According to ML-r²SCAN+U, Li₂Ca₂SeO₅ (112̄0) in No. 173 has an ionization potential of 4.83 eV.

According to ML-r²SCAN, InFeO₃ (101̄4) in No. 167 has an ionization potential of 6.11 eV.

At the ML-r²SCAN+rVV10 level, Ca₄BiBr₅ (312̄) in No. 12 shows an ionization potential of 4.33 eV.

According to ML-r²SCAN+rVV10, Rb₄AgAuBi₂ (201̄) in No. 12 has an ionization potential of 2.36 eV.

At the ML-r²SCAN level, Mn₂CrO₅ (110) in No. 15 shows an ionization potential of 5.71 eV.

At the ML-r²SCAN+rVV10 level, CuCdVO₄ (130) in No. 63 shows an ionization potential of 5.51 eV.

According to ML-r²SCAN, Y₃AlN₄ (102) in No. 121 has an ionization potential of 3.11 eV.

At the ML-r²SCAN level, the (11-20) surface of Mg2Ca2SeS3 in R3m shows an ionization potential of 5.20 eV.

At the ML-r²SCAN level, CdHf(BO₃)₂ (011̄2) in No. 148 shows an ionization potential of 7.83 eV.

At the ML-PBEsol level, CdHfN₂ (0001) in No. 166 shows an ionization potential of 4.08 eV.

At the ML-r²SCAN+rVV10 level, Gd₂SnCl₂ (0001) in No. 166 shows an ionization potential of 4.16 eV.

At the ML-r²SCAN level, Li₃ScCl₆ (101̄1) in No. 193 shows an ionization potential of 7.56 eV.

At the ML-r²SCAN+U level, ScFeO₃ (010) in No. 9 shows an ionization potential of 6.06 eV.

According to ML-r²SCAN, the (0001) surface of Rb2AsRhF8 in R-3 has an ionization potential of 5.19 eV.

At the ML-r²SCAN level, the (101) surface of K3LaAc2S6 in C2/m shows an ionization potential of 4.79 eV.

According to ML-r²SCAN+rVV10, ordered Sn₀.₅Ge₀.₅S (001) in No. 4 has an ionization potential of 5.06 eV.